Surrogate-model predictions

## TaNi₂(110) [I4/mmm] deposited on MgAu(111) [Pm3̄m]
ML-estimated r²SCAN+rVV10 results
work of separation: 2.9 J/m²

## Pm-3m MgAg(110) on P6/mmm YCu5(10-10)
ML-estimated r²SCAN+rVV10 results
work of separation: 2.1 J/m²

## Ru₇B₃(112̄0) [P6₃mc] deposited on Fe(110) [Im3̄m]
ML-estimated r²SCAN+rVV10 results
work of separation: 4.9 J/m²

## P63mc InN(10-10) on P2/c ZnWO4(110)
ML-estimated r²SCAN+rVV10 results
work of separation: 2.3 J/m²